## SrV on amorphous HfO2 with 7 O/nm² between them
ML-r2SCAN results
remark: a learned potential made the glass; this method failed a lab check
effective workfunction Φ_eff: 3.30 eV